{"compound": "LaNiO6RaRu", "space_group": "I-4", "method": "ML-r²SCAN+U", "predicted energy gap [eV]": 1.35}
{"compound": "C10H6N2O4Se2", "space_group": "C2", "method": "ML-r²SCAN+rVV10", "predicted energy gap [eV]": 2.14}
{"compound": "InS3Si", "space_group": "C2/m", "method": "ML-r²SCAN+rVV10", "predicted energy gap [eV]": 1.63}
{"compound": "calcium magnesium zinc germanide (CaMgZnGe2)", "space_group": "I-4m2", "method": "ML-r²SCAN", "predicted energy gap [eV]": 0.00}